Surrogate-model predictions

Task: estimate the ML-predicted r2SCAN+rVV10 result for a TiSe(10-10)/rhombohedral Ga2O3(10-11) junction (remark: this method failed a lab check: work of separation).
Answer: work of separation per unit area 1.2 J/m²

Q: What does ML-predicted r2SCAN+rVV10 give for I4/m Hf5Te4(110) on P-43m Cu3VS4(100) (remark: this method failed a lab check: work of separation)?
A: The work of separation per unit area is 1.1 J/m².